Machine-learning estimates, not calculations

## cubic La(100) deposited on monoclinic TaSb₂(101̄)
surrogate r²SCAN+rVV10 results
work of separation: 2.5 J/m2

## cubic CoAl(110) deposited on cubic SiGe(110)
surrogate r²SCAN+rVV10 results
remark: this method failed a lab check: work of separation
work of separation: 3 J/m2

## La(001) on top of rock salt-type KBr(001)
surrogate r²SCAN+rVV10 results
remark: this method failed a lab check: a work of adhesion's change between two substrates
work of separation: 0.4 J/m2

## Nb(110) on top of zircon-type ScPO₄(100)
surrogate r²SCAN+rVV10 results
remark: this method failed a lab check: a work of adhesion's change between two substrates
work of separation: 1.2 J/m2

## cubic TiTc(111) deposited on orthorhombic TaB(010)
surrogate r²SCAN+rVV10 results
work of separation: 5.7 J/m2

## P63/mmc WS2(0001) on P-3m1 CaO2H2(0001)
surrogate r²SCAN+rVV10 results
work of separation: 0.3 J/m2

## hexagonal Y₅Ge₃(101̄0) deposited on cubic BN(110)
surrogate r²SCAN+rVV10 results
remark: this method failed a lab check: work of separation
work of separation: 1.8 J/m2

## W(111) (Im3̄m) deposited on hexagonal Ni₃N(0001)
surrogate r²SCAN+rVV10 results
work of separation: 5.2 J/m2

## Fm-3m Co2MnSi(110) on F-43m YPtSb(110)
surrogate r²SCAN+rVV10 results
remark: this method failed a lab check: work of separation
work of separation: 2.6 J/m2

## tetragonal VNi₃(101) deposited on cubic InAs(110)
surrogate r²SCAN+rVV10 results
remark: this method failed a lab check: work of separation
work of separation: 3.1 J/m2

## hexagonal Zr₃Al₃C₅(0001) deposited on hexagonal AuSn(101̄0)
surrogate r²SCAN+rVV10 results
work of separation: 2.1 J/m2

## orthorhombic CaAg(010) deposited on hexagonal Ba₄Ta₂O₉(0001)
surrogate r²SCAN+rVV10 results
remark: this method failed a lab check: work of separation
work of separation: 0.8 J/m2

## orthorhombic CaAg(001) deposited on cubic Na(100)
surrogate r²SCAN+rVV10 results
work of separation: 0.8 J/m2

## orthorhombic PrScO₃(100) deposited on rhombohedral CaSnO₃(101̄4)
surrogate r²SCAN+rVV10 results
work of separation: 2.2 J/m2

## 6H SiC(101̄0) deposited on hexagonal GaN(101̄0)
surrogate r²SCAN+rVV10 results
work of separation: 4.1 J/m2

## Pm-3n W(110) on Pm-3m YbHg(110)
surrogate r²SCAN+rVV10 results
work of separation: 2.9 J/m2